{"formula": "YSe(100)/BaS(100) Schottky contact, lattice match 2", "xc": "ML-r²SCAN+rVV10 with HSE06 band edges", "remark": "this method failed a lab check", "Schottky barrier height for electrons [eV]": 0.09}
{"formula": "Li2CuAl8", "sg": "P4/mmm, no. 123", "xc": "ML-r²SCAN", "plasma energy ħω_p [eV]": 6.94}
{"formula": "CoZn", "sg": "Pmma, no. 51", "case": "(100) facet", "xc": "ML-r²SCAN", "work function Φ [eV]": 4.68}
{"formula": "Si3MoN6", "sg": "Ia-3, no. 206", "case": "(110) facet", "xc": "ML-r²SCAN", "surface energy σ [J m-2]": 1.62}
{"formula": "Sc4Ru3Pd", "sg": "Pm, no. 6", "xc": "ML-r²SCAN", "estimated bandgap [eV]": 0.00}
{"formula": "SnDy2Se4", "sg": "I-42d, no. 122", "xc": "ML-r²SCAN", "bulk modulus B [GPa]": 59}
{"formula": "Ni5GaAs2", "sg": "Immm, no. 71", "case": "(110) facet", "xc": "ML-RPBE", "RPBE adsorption energy of O [eV]": 0.78}
{"formula": "CsAlF4", "sg": "I4/mcm, no. 140", "case": "(001) facet", "xc": "ML-r²SCAN", "surface energy σ [J m-2]": 0.26}
{"formula": "BaAuNiVO6", "sg": "Pc, no. 7", "xc": "ML-r²SCAN+U", "effective mass of a hole (m*h) [m₀]": 7.2}
{"formula": "SrAu4Al", "sg": "Cmcm, no. 63", "case": "(130) facet", "xc": "ML-r²SCAN", "work function Φ [eV]": 3.79}
{"formula": "PtAlSi", "sg": "P4/nmm, no. 129", "xc": "ML-r²SCAN", "G [GPa]": 34.7}
{"formula": "Gd6VCo2O15", "sg": "P1, no. 1", "xc": "ML-r²SCAN+U", "remark": "without LO-TO splitting", "highest phonon wavenumber at q = 0 (without LO–TO splitting) [cm⁻¹]": 746}
{"formula": "La2GeO4Se", "sg": "Pbcm, no. 57", "xc": "ML-r²SCAN, quasi-harmonic to first order", "αV/3 at room temperature (r2SCAN) [ppm/°C]": 10.7}
{"formula": "PbScIn9Hf(BO3)12", "sg": "P3, no. 143", "xc": "ML-r²SCAN", "estimated bandgap [eV]": 3.06}
{"formula": "NdCd(100)/CaBr2(010) Schottky contact", "xc": "ML-r²SCAN+rVV10 with HSE06 band edges", "remark": "this method failed a lab check; 4f levels left out", "Schottky barrier height for electrons [eV]": 1.41}
{"formula": "Zr9GaB2N15", "sg": "P3, no. 143", "xc": "ML-r²SCAN", "electron effective mass [m₀]": 0.86}
{"formula": "SnO_x-inserted amorphous SiO2/HfO2 at a cation dose of 3.6×10¹⁴ cm⁻²", "xc": "ML-r²SCAN", "remark": "a learned potential made the glass; this method failed a lab check; the HfO2 is largely crystalline", "Vth change [V]": -0.016}
{"formula": "Sc3InO", "sg": "Cm, no. 8", "xc": "ML-r²SCAN", "ΔHf [eV/atom]": -1.51}
{"formula": "LiGdO2", "sg": "P21/c, no. 14", "case": "(11-2) facet, from the bulk band edges", "xc": "ML-r²SCAN", "ionization energy [eV]": 5.35}
{"formula": "1L α-In2Se3 (octahedral In down) on a NiSi2(111) electrode", "xc": "ML-r²SCAN+rVV10 with HSE06 band edges", "remark": "this method failed a lab check", "Schottky barrier height for electrons [eV]": -0.44}
{"formula": "LaAl2Ga5", "sg": "Immm, no. 71", "xc": "ML-r²SCAN", "G [GPa]": 21.3}
{"formula": "Ti3Mn5Nb6Al6Os2", "sg": "P21, no. 4", "xc": "ML-r²SCAN", "bulk modulus B [GPa]": 153}
{"formula": "SbP2O6F2", "sg": "P-3, no. 147", "case": "interstitial Ni atom", "xc": "an ML model of the study of a defect (r²SCAN+rVV10, against HSE06's band edges)", "remark": "further charges may be stable", "mid-gap defect formation energy in the most favourable chemical-potential limit [eV]": 2.00}
{"formula": "BiSmTa2O8", "sg": "P21, no. 4", "xc": "ML-HSE06", "remark": "4f levels left out", "estimated bandgap [eV]": 4.57}
{"formula": "Pnnm RuP2(010) on F-43m ScNiSb(110)", "xc": "ML-r²SCAN+rVV10 with HSE06 band edges", "valence band discontinuity ΔEv (positive if higher in the film) [eV]": -1.04}
{"formula": "ScAuAl2", "sg": "Cmcm", "xc": "ML-r²SCAN+rVV10", "estimated bandgap [eV]": 0.00}
{"formula": "amorphous Bi31.6Ge2.8Zn2.8Al2.8O60", "xc": "ML-r²SCAN+rVV10", "remark": "a learned potential made the glass", "mass per unit volume [g/cm^3]": 7.84}
{"formula": "LiNiVO4", "sg": "P4122, no. 91", "xc": "ML-r²SCAN+rVV10", "ΔHf [eV/atom]": -2.21}
{"formula": "Ca2GeO4", "sg": "Pnma, no. 62", "xc": "ML-r²SCANh", "ε(0)": 7.6}
{"formula": "amorphous SiAsS (atomic ratio Si:As:S = 12:7:81)", "xc": "ML-HSE06", "remark": "a learned potential made the glass", "estimated energy gap excluding band tails [eV]": 3.26}
{"formula": "amorphous Al38Sc2O60", "xc": "ML-r²SCAN+rVV10", "remark": "a learned potential made the glass", "mass per unit volume [g/cm^3]": 3.20}
{"formula": "Ag2AlBO4", "sg": "I-4, no. 82", "xc": "ML-r²SCAN", "electron effective mass [m₀]": 0.41}